Surrogate-model predictions

Task: estimate the ML-estimated r2SCAN+rVV10 result for CuZn(110) on top of B₂O₃(011̄1) (remark: this method failed a lab check: a work of adhesion's change between two substrates).
Answer: work of separation (WoS) 0.28 J m⁻²

Task: estimate the ML-estimated r2SCAN+rVV10 result for Cmcm ScGe2(010) on I-42d CuInS2(110) (remark: this method failed a lab check: work of separation).
Answer: work of interfacial separation 1.66 J m⁻²

Q: What does ML-estimated r2SCAN+rVV10 give for CoGe(001) deposited on CdZnTe₂(112) [zincblende (110)] (remark: this method failed a lab check: work of separation)?
A: The work of interfacial separation is 1.48 J m⁻².

Task: estimate the ML-estimated r2SCAN+rVV10 result for DyH₂(110) deposited on NdAlO₃(101̄1) (remark: this method failed a lab check: work of separation).
Answer: work of interfacial separation 1.43 J m⁻²